Values estimated by a neural network for possibly hypothetical materials

Q: What does ML-r2SCAN with HSE06 band edges give for Li on Be's site in Ag2BeSnS4 (space group I-4) (remark: further charges may be stable)?
A: The transition level above valence band (+1/0) is 0.13 eV.

Q: What does ML-DFT (r2SCAN) give for Pb(TeO3)2 (space group P21)?
A: The energy of formation is -1.05 eV per atom.

Task: estimate the ML-r2SCAN+rVV10 result for the hcp Lu(10-10)/tetragonal Ba2ZnN2(001) interface (remark: this method failed a lab check).
Answer: work of separation 1.85 J/m²

Task: estimate the ML-DFT (r2SCAN) result for amorphous Sb53Zn20Ge18In9 oxide (remark: a learned potential made the glass).
Answer: static dielectric constant 13.5

Task: estimate the ML-hybrid DFT (HSE06) result for NiSc2O4 (space group P-1).
Answer: estimated band gap 4.59 eV

Q: What does an ML model of a dielectric-dependent hybrid + spin-orbit coupling give for K0.5Ag0.5TaO3/Ba0.5Sr0.5Hf0.25Ti0.75O3 on Ba0.5Sr0.5Hf0.75Sn0.25O3(001) (remark: this method failed a lab check)?
A: The hole barrier from the first layer into the second is 0.01 eV.

Task: estimate the ML-G0W0 with spin-orbit coupling result for potassium trivanadate (space group P21/m).
Answer: estimated band gap 3.71 eV

Task: estimate the ML-r2SCAN+rVV10 result for amorphous 38.9Ta2O5–48.6GeO2–12.5ZnO (mol%) (remark: a learned potential made the glass).
Answer: formation energy -2.51 eV/atom

Q: What does ML-r2SCAN+U give for the InV4O9(001) surface (space group P4/n) (from the bulk band edges)?
A: The ionization potential is 5.56 eV.

Task: estimate the ML-HSE06 + spin-orbit coupling result for the interface of GaSb0.875As0.125 with AlSb0.8125As0.1875, (110) orientation, at the in-plane lattice constant of GaSb (remark: this method failed a lab check).
Answer: electron barrier from the first layer into the second 0.62 eV

Q: What does ML-r2SCAN+rVV10 give for the hexagonal Zn(0001)/tetragonal Nd2O2Te(103) interface (remark: this method failed a lab check)?
A: The work of separation is 0.80 J/m².

Task: estimate the ML-r2SCAN+U result for the CrTiGeO6(110) surface (space group P42nm) (from the bulk band edges).
Answer: ionization potential 7.00 eV

Task: estimate the ML-HSE06 + spin-orbit coupling result for In0.4375Ga0.5625As/In0.8125Al0.1875P on AlSb(001) (remark: this method failed a lab check).
Answer: hole barrier from the first layer into the second 0.43 eV

Q: What does ML-DFT (r2SCAN) give for Zr2Re7N14 (space group Ama2)?
A: The energy of formation is -0.48 eV per atom.

Q: What does ML-r2SCAN+rVV10 give for K4Ir2OCl10 (space group I4/mmm)?
A: The mean electron mass is 7.5 electron masses.

Task: estimate the ML-RPBE result for the YRu2O6(0001) surface (space group P-31m).
Answer: adsorption energy of H by RPBE -0.94 eV

Q: What does ML-DFT (r2SCAN) give for the Ga–Ir antisite pair in Sc4Ir3Ga (space group P4/mmm) (charge: 0)?
A: The energy to exchange two nearby atoms is 0.18 eV.

Task: estimate the ML-HSE06 + spin-orbit coupling result for the interface of In0.125Al0.6875Ga0.1875N with Ga0.875Al0.125N, (0001) orientation, at the in-plane lattice constant of GaN (remark: this method failed a lab check).
Answer: electron barrier from the first layer into the second -0.26 eV

Q: What does ML-r2SCAN+rVV10 give for NbSi2(0001) covered by Ni(111) (remark: this method failed a lab check)?
A: The work of separation is 4.77 J/m².

Task: estimate the ML-r2SCAN, averaged at 300 K, over all directions result for K2NaTcO4 (space group I-4).
Answer: mean hole mass 11.0 mₑ

Task: estimate the ML-DFT (r2SCAN) result for the (0001) surface of CaZr3SnS3 (space group R-3).
Answer: work function 2.67 eV

Q: What does ML-r2SCAN and r2SCAN+rVV10 give for strontium metaniobate (space group P4/mmm)?
A: The electronic permittivity is 5.40.

Q: What does ML-DFT (r2SCAN) give for FrNdP4O12 (space group C2/c)?
A: The electronic permittivity is 2.62.

Q: What does an ML model of the study of adsorption in HSE06+D4 (starting from r2SCAN's structures) give for the Y2Zn2Ga5Rh4(011) surface (space group Pmmm)?
A: The adsorption energy of H by HSE06+D4 is -0.66 eV.

Q: What does ML-r2SCAN+rVV10 with HSE06 band edges give for a film of tetragonal BiOI(001) on tetragonal BaTiO3(110)?
A: The valence offset (film less substrate) is -0.10 eV.

Q: What does ML-r2SCAN+rVV10 with HSE06 band edges give for Ir(001) on YPO4(100) (zircon structure)?
A: The electron barrier is 4.26 eV.

Q: What does ML-r2SCAN+rVV10 with HSE06 band edges give for tetragonal Y2BiO2(101) on top of tetragonal Ba2OTe(001) (remark: this method failed a lab check)?
A: The electron barrier is 0.58 eV.

Q: What does ML-DFT (r2SCAN) give for NaTl3Cr2O8 (space group P-3m1)?
A: The mean electron mass is 2.19 electron masses.

Task: estimate the ML-HSE06 + spin-orbit coupling result for the interface of Zn0.4375Cd0.125Mg0.4375S0.125Se0.8125Te0.0625 with In0.5Al0.125Ga0.375As0.625P0.375, (001) orientation, at the in-plane lattice constant of AlAs0.875P0.125 (remark: this method failed a lab check).
Answer: hole barrier from the first layer into the second -0.93 eV

Task: estimate the ML-DFT (r2SCAN) result for SbTeO4 (space group Cc).
Answer: electronic permittivity by r2SCAN 4.84

Q: What does ML-DFT (r2SCAN) give for the Hg impurity in HCP Co at T = 700 K?
A: The free energy of segregation to grain boundaries is -0.63 eV.

Q: What does ML-DFT (r2SCAN) give for CuPtAlGe2 (space group I4mm)?
A: The energy of formation is -0.23 eV per atom.